Approximate values from a learned model for possibly hypothetical materials (not simulated directly).

We ran ML-r2SCAN on ZrVO4F (space group C2/m) and found that its ΣI_IR is 9285 km/mol.

We ran ML-r²SCAN+U and HSE06 on ScFe2AlO6 (space group R3) and found that its ΣI_IR is 10411 km/mol.

When BaSrAt2F2 (space group Pnma) is calculated with ML-r²SCAN+rVV10 and r²SCAN, the ΣI_IR is 1020 km/mol.

We ran ML-r2SCAN on Ca2Se3O8 (space group P3m1) and found that its ΣI_IR is 7231 km/mol.

When Ba2TiO9P2 (space group P-1) is calculated with ML-r2SCAN, the ΣI_IR is 12453 km/mol.

We ran ML-r2SCAN on trechmannite AgAsS2 and found that its ΣI_IR is 811 km/mol.

When Mn2S3O8 (space group P6_3mc) is calculated with ML-r²SCAN+U, the ΣI_IR is 8589 km/mol.

We ran ML-r²SCAN+U and PBEsol+U on Bi3FeDyH8O (space group I4mm) and found that its ΣI_IR is 19039 km/mol.